Estimated by a model fitted to DFT

{"formula": "β-gallium sesquioxide", "sg": "C2/m, No. 12", "case": "Ga_i–F_O pair", "xc": "ML-DFT-HSE06", "E_b (positive means attraction) for F_O^{1+} + Ga_i^{1+} ⇌ (F_O-Ga_i)^{2+} [eV]": -0.11}
{"formula": "wurtzite aluminium nitride", "case": "C_i–Hf_Al pair", "xc": "surrogate DFT-HSE06", "E_b (positive means attraction) for Hf_Al^{1+} + C_i^{2-} ⇌ (Hf_Al-C_i)^{1-} [eV]": 2.4}
{"formula": "diamond-cubic Ge", "sg": "Fd-3m", "case": "Ag on Ge's site next to In on Ge's site", "xc": "ML-estimated DFT-HSE06", "E_b (positive means attraction) for Ag_Ge^{0} + In_Ge^{1-} + h⁺ ⇌ (Ag_Ge-In_Ge)^{0} [eV]": 0.79}
{"formula": "hafnium zirconate", "sg": "Pc, No. 7", "case": "Sc_Hf–La_Hf pair, an ordered alloy", "xc": "estimated DFT-HSE06", "E_b (positive means attraction) for La_Hf^{1-} + Sc_Hf^{1-} ⇌ (La_Hf-Sc_Hf)^{2-} [eV]": -0.12}
{"formula": "monoclinic HfO2", "sg": "P21/c", "case": "interstitial Hf next to interstitial Li", "xc": "surrogate DFT-HSE06", "E_b (positive means attraction) for Hf_i^{1-} + Li_i^{1+} ⇌ (Hf_i-Li_i)^{0} [eV]": 0.77}
{"formula": "wurtzite GaN", "sg": "P63mc", "case": "As on Ga's site next to Be on Ga's site", "xc": "surrogate DFT-HSE06", "E_b (positive means attraction) for neutral defects [eV]": 2.64}
{"formula": "bixbyite In2O3", "sg": "Ia-3", "case": "Ti on In's site next to interstitial Cl", "xc": "ML-DFT-HSE06", "E_b (positive means attraction) for Ti_In^{1+} + Cl_i^{1+} ⇌ (Ti_In-Cl_i)^{2+} [eV]": -0.06}
{"formula": "zinc-blende CdTe", "sg": "F-43m", "case": "Br on Te's site next to interstitial O", "xc": "ML-estimated DFT-HSE06", "E_b (positive means attraction) for Fermi energy at mid-gap [eV]": 0.3}
{"formula": "zinc-blende gallium(III) antimonide", "sg": "F-43m, No. 216", "case": "Na_i–Be_Ga pair", "xc": "estimated DFT-HSE06", "E_b (positive means attraction) for Fermi energy at mid-gap [eV]": 0.26}
{"formula": "ZrSiO4", "sg": "I41/amd", "case": "Sb on Si's site next to Zn on Zr's site", "xc": "ML-DFT-HSE06", "E_b (positive means attraction) for Sb_Si^{1-} + Zn_Zr^{2-} ⇌ (Sb_Si-Zn_Zr)^{3-} [eV]": -0.15}
{"formula": "monoclinic zirconium(IV) oxide", "sg": "P21/c, No. 14", "case": "Sb_Zr–Ca_Zr pair", "xc": "ML-DFT-HSE06", "E_b (positive means attraction) for Fermi energy at the conduction band edge [eV]": -0.17}
{"formula": "wurtzite ZnO", "sg": "P63mc", "case": "C on Zn's site next to Ti on Zn's site", "xc": "ML-DFT-HSE06", "E_b (positive means attraction) for C_Zn^{2+} + Ti_Zn^{2+} ⇌ (C_Zn-Ti_Zn)^{4+} [eV]": -1.03}
{"formula": "anatase (titanium(IV) oxide)", "case": "V_O–C_O pair", "xc": "ML-DFT-HSE06", "E_b (positive means attraction) for C_O^{2-} + V_O^{2+} ⇌ (C_O-V_O)^{0} [eV]": 0.57}
{"formula": "hafnon (hafnium(IV) silicate)", "case": "Te_O–Re_Si pair", "xc": "ML-predicted DFT-HSE06", "E_b (positive means attraction) for Re_Si^{2-} + Te_O^{2-} ⇌ (Re_Si-Te_O)^{4-} [eV]": 1.07}
{"formula": "rhombohedral LaAlO3", "sg": "R-3c", "case": "Ca on La's site next to In on La's site", "xc": "ML-estimated DFT-HSE06", "E_b (positive means attraction) for Ca_La^{1-} + In_La^{0} ⇌ (Ca_La-In_La)^{1-} [eV]": 0.02}
{"formula": "cubic scandium sesquioxide", "case": "S_O–Ge_Sc pair", "xc": "surrogate DFT-HSE06", "E_b (positive means attraction) for Ge_Sc^{3-} + S_O^{0} ⇌ (Ge_Sc-S_O)^{3-} [eV]": 1.09}
{"formula": "Si2N2O", "sg": "Cmc21", "case": "Sc on Si's site next to interstitial Mn", "xc": "ML-DFT-HSE06", "E_b (positive means attraction) for Sc_Si^{1-} + Mn_i^{1+} ⇌ (Sc_Si-Mn_i)^{0} [eV]": 1.31}
{"formula": "β-trisilicon tetranitride", "sg": "P63/m, No. 176", "case": "Sn_Si–Fe_Si pair", "xc": "surrogate DFT-HSE06", "E_b (positive means attraction) for Fermi energy at mid-gap [eV]": 0.02}
{"formula": "ceria (CeO2)", "sg": "Fm-3m", "case": "W on Ce's site next to interstitial Li", "xc": "ML-estimated DFT-HSE06", "E_b (positive means attraction) for W_Ce^{1+} + Li_i^{1+} ⇌ (W_Ce-Li_i)^{2+} [eV]": 0.24}
{"formula": "diamond (carbon)", "case": "F_i–Cr_i pair", "xc": "ML-estimated DFT-HSE06", "E_b (positive means attraction) for Fermi energy at mid-gap [eV]": 2.03}
{"formula": "molybdenite (moly disulfide)", "sg": "P63/mmc, No. 194", "case": "Fe_i–Si_Mo pair", "xc": "ML-predicted DFT-HSE06", "E_b (positive means attraction) for Si_Mo^{1-} + Fe_i^{2+} ⇌ (Si_Mo-Fe_i)^{1+} [eV]": 1.59}
{"formula": "4H-carborundum", "case": "Cu_i–Be_Si pair", "xc": "ML-DFT-HSE06", "E_b (positive means attraction) for Be_Si^{1-} + Cu_i^{1+} ⇌ (Be_Si-Cu_i)^{0} [eV]": 1.7}
{"formula": "cubic boron monoarsenide", "case": "Na_B–C_As pair", "xc": "ML-predicted DFT-HSE06", "E_b (positive means attraction) for neutral defects [eV]": 1.48}
{"formula": "CaF2", "sg": "Fm-3m", "case": "Sn on Ca's site next to interstitial O", "xc": "ML-estimated DFT-HSE06", "E_b (positive means attraction) for neutral defects [eV]": 4.52}
{"formula": "zinc-blende indium monophosphide", "case": "V_P–Sr_In pair", "xc": "estimated DFT-HSE06", "E_b (positive means attraction) for Sr_In^{1-} + V_P^{3+} ⇌ (Sr_In-V_P)^{2+} [eV]": 1.45}
{"formula": "α-tin(II) oxide", "sg": "P4/nmm, No. 129", "case": "H_i–B_Sn pair", "xc": "estimated DFT-HSE06", "E_b (positive means attraction) for B_Sn^{1+} + H_i^{1+} ⇌ (B_Sn-H_i)^{2+} [eV]": 0.53}
{"formula": "tetragonal strontium titanium trioxide", "case": "Li_i–Sn_Sr pair", "xc": "ML-DFT-HSE06", "E_b (positive means attraction) for Sn_Sr^{0} + Li_i^{1+} ⇌ (Sn_Sr-Li_i)^{1+} [eV]": 0.16}
{"formula": "rutile tin(IV) oxide", "sg": "P42/mnm, No. 136", "case": "Mg_Sn–F_O pair", "xc": "estimated DFT-HSE06", "E_b (positive means attraction) for F_O^{1+} + Mg_Sn^{2-} ⇌ (F_O-Mg_Sn)^{1-} [eV]": 1.47}
{"formula": "Cu2O", "sg": "Pn-3m", "case": "Lu on Cu's site next to Na on Cu's site", "xc": "estimated DFT-HSE06", "E_b (positive means attraction) for Fermi energy at mid-gap [eV]": 0.26}
{"formula": "diamond cubic elemental silicon", "case": "W_Si–B_Si pair", "xc": "ML-predicted DFT-HSE06", "E_b (positive means attraction) for B_Si^{1-} + W_Si^{2+} ⇌ (B_Si-W_Si)^{1+} [eV]": 0.89}
{"formula": "argutite (germanium(IV) oxide)", "case": "Li_i–Hf_Ge pair", "xc": "ML-estimated DFT-HSE06", "E_b (positive means attraction) for Hf_Ge^{0} + Li_i^{1+} ⇌ (Hf_Ge-Li_i)^{1+} [eV]": 0.08}
{"formula": "alpha-quartz silicon(IV) oxide", "case": "O_i–P_O pair", "xc": "ML-estimated DFT-HSE06", "E_b (positive means attraction) for P_O^{1+} + O_i^{1+} ⇌ (P_O-O_i)^{2+} [eV]": 4.76}